Machine-learning estimates, not calculations

formula & method & remark & interface separation energy [J m⁻²] \\
\hline
TaN(11$\bar{2}$0) (P$\bar{6}$2m)/MnO$_2$(100) junction & estimated r2SCAN+rVV10 & this method failed a lab check: work of separation & 2.3 \\
BaCu$_2$O$_2$(100)/BeTe(110) junction & estimated r2SCAN+rVV10 & - & 0.55 \\
Ni(110)/BiSe$_2$(100) junction & estimated r2SCAN+rVV10 & this method failed a lab check: work of separation & 2.72 \\
P31c Si3N4(10-10) on F-43m BeTe(110) & estimated r2SCAN+rVV10 & - & 1.85 \\